Surrogate-model predictions

[ML-predicted DFT-HSE06] monoclinic HfO2 (P21/c), interstitial Co next to interstitial Li: binding energy Eb (neutral pair from neutral constituents, energy cost of separating the pair) = 0.87 eV
[surrogate DFT-HSE06] 4H-SiC (P63mc), Be on Si's site next to Pd on Si's site: binding energy Eb (Be_Si (q = -2) + Pd_Si (q = -1) → (Be_Si-Pd_Si) (q = -3), energy cost of separating the pair) = -0.66 eV